Machine-learning estimates, not calculations

{"compound": "cubic diamond (C)", "system": "1NN complex of the Te_C substitutional defect with a single F interstitial", "method": "ML-HSE06", "remark": "shallow levels aren't counted", "0/-1 thermodynamic level (from VBM) [eV]": 4.27}
{"compound": "wurtzite GaN", "system": "single H interstitial immediately neighbouring the Na interstitial", "method": "ML-estimated HSE06", "remark": "shallow levels aren't counted", "location of ε(+2/0) above the valence band edge [eV]": 2.26}